Estimated by a model fitted to DFT

Calculations on C on Al's site next to Ni on Al's site in α-Al2O3 [R-3c] with ML-HSE06 (remark: shallow levels aren't counted) yield a -2/-3 level, VBM-referenced of 6.34 eV. Calculations on C on O's site next to O on Zr's site in monoclinic ZrO2 [P21/c] with estimated HSE06 (remark: shallow levels aren't counted) yield a ε(+6/+4) referenced to the valence band edge of 1.52 eV. Calculations on the N_O-Na_i pair in HfO2 [Pca21] with estimated HSE06 (remark: shallow levels aren't counted) yield a (+6/+4) level measured from the valence band maximum of 0.99 eV.